These calculated values have been blurred a little, so none is exact.

The approximate DFT-r2SCAN data give the [0 0 1] migration barrier for interstitial Pt diffusion in TiO₂ (P4₂/mnm, No. 136, rutile, charge state +2) as about 1.26 eV.
According to approximate r²SCAN (VASP, on a learned potential's structure, cutoff ev: 450, mesh ang: 32), the segregation energy per point defect for the Cu Σ5(210) grain boundary with C at interstitial site 1 equals -1.0 eV.
Note on Al on Si's site next to interstitial K in alpha-quartz SiO2 (P3221) (remark: the host may rearrange around Al_Si–K_i(-2); some electrons of Al_Si–K_i(-2) may be the host's own): metastable (2−/−) CTL above the VBM with approximate DFT-r2SCAN is 5.6 eV.
At the approximate r²SCAN+rVV10 level, the separation work for rutile-type IrO₂ (100) on a hexagonal Ti₂GaC (101̄0) substrate is 4.27 J m⁻².
The value we adopt for the approximate DFT-HSE06 (2+/3+) CTL above the VBM of a complex of Sr on the La site and N on the O site (Sr_La–N_O) in rhombohedral LaAlO₃ is about 1.28 eV.
At the approximate DFT-HSE06 level, the complex binding energy (Ga_Sn[0] + Ga_Sn[0] -> (Ga_Sn–Ga_Sn)[0], > 0 is attractive) for a complex of Ga on the Sn site and Ga on the Sn site (Ga_Sn–Ga_Sn) in rutile SnO₂ is about 0.38 eV.
This section concerns Zn-vacancy-assisted migration of Zn-site Cu in ZnO (charge state -2, unpaired electrons: 1), whose upper-bound estimate of the three-dimensional migration energy barrier in approximate DFT-r2SCAN is 1.39 eV.
We consider interstitial H diffusion in La₂O₃ (P3̄m1, No. 164, hexagonal, charge state +1), for which the approximate DFT-r2SCAN upper-bound estimate of the three-dimensional migration energy barrier is about 0.98 eV.
Applied to La₃In/CdS (101̄0) (remark: this method failed its lab check), approximate r²SCAN with HSE06 band edges gives the barrier height ΦBp as 2.37 eV.
Approximate r²SCAN+rVV10 with HSE06 band edges predicts the conduction band discontinuity ΔEc (positive if higher in SnS₂) for a SnS₂/In2Se3-oct van der Waals heterostructure to be 0.8 eV.
